a-(Bi2O3)0.643(TiO2)0.261(Sc2O3)0.096 by ML-r²SCAN+rVV10 (remark: a learned potential made the glass) -> Young's modulus 55 GPa